Machine-learning estimates, not calculations

crystal; functional; ideal work of separation [J/m2]
Fm-3m Li3Sb(111) on R-3m RbTbS2(10-14); ML-predicted r2SCAN+rVV10; 0.75
Zr5Si3(10-10) (P63/mcm)/Ti5Al2C3(0001) (R-3m); ML-predicted r2SCAN+rVV10; 4.05